Estimated by a model fitted to DFT

{"compound": "wurtzite BeO", "system": "nearest-neighbour configuration of substitutional N on the O site and Ge substituting for Be", "method": "estimated HSE06", "binding energy with pair and constituents neutral [eV]": 3.85}